Rough figures, taken from calculations and perturbed at random

approximate HSE06 run on monoclinic HfO2 (P21/c), S on O's site next to S on O's site (remark: a level of S_O–S_O may be missing) finished: binding energy ((S_O–S_O)⁴⁺ formed from S_O²⁺ + S_O²⁺, positive = bound) = 0.15 eV